About these data: all values are estimated by a machine-learned model of the named method and are neither calculated nor measured. Some random noise has been added.

Estimated HSE06 hybrid DFT binding energy (positive if they attract) (between neutral defects) for interstitial Pt next to interstitial Pt in diamond-cubic Ge (Fd-3m): about 1.2 eV.
When the Mn interstitial trapped by the dopant-decorated vacancy BiV in elemental silicon (Si) is treated with estimated HSE06 hybrid DFT, the attachment energy (one extra neutral interstitial joining a neutral cluster, positive if bound) is 2.5 eV.
Estimated binding energy (energy released on pairing) for neutral pair from neutral constituents for a defect pair of a nitrogen substitutional on silicon and a selenium substitutional on silicon in zinc-blende GeSi (F-43m, no. 216, long-range-ordered alloy) (estimated HSE06 hybrid DFT): 0.9 eV.
[estimated HSE06 hybrid DFT] The binding energy (energy released on pairing) for neutral defects for Ti on Si's site next to interstitial Al in diamond cubic Si (Fd-3m) is 1.4 eV.
Evaluating the interstitial trapping energy (energy before capture minus energy after, neutral charge states throughout) for Ru at an interstitial site trapped by a monovacancy with one Zn substituted in its first shell in diamond cubic Si (Fd-3m) with estimated HSE06 hybrid DFT gives 3.5 eV.
The table lists the estimated HSE06 hybrid DFT Eb (neutral defects, > 0 is attractive) for the Zn_Si-Y_Si associate in zinc-blende Si0.5Ge0.5 (ordered alloy phase) as 0.5 eV.
